| formula | space group | case | method | remark | result |
|---|---|---|---|---|---|
| RuAlSr₄O₈(131) | Cmmm, no. 65 | from the bulk band edges | ML-hybrid DFT (HSE06) | - | valence band maximum below the vacuum level 5.39 eV |
| silver-indium-arsenic glass (62 at.% Ag, 21 at.% In and 17 at.% As) | - | - | ML-r2SCAN with HSE06's shift | a learned potential made the glass; this method failed a lab check | estimated Tauc gap energy ET 1.38 eV |
| IrCa₂K₂O₆(201̄) | C2/m, no. 12 | - | ML-r2SCAN+D4 | - | valence band maximum below the vacuum level 3.16 eV |
| SnTiCdS₄Br₂(112̄0) | P3m1, no. 156 | - | ML-r2SCAN+rVV10 | - | surface energy γ 0.50 J/m^2 |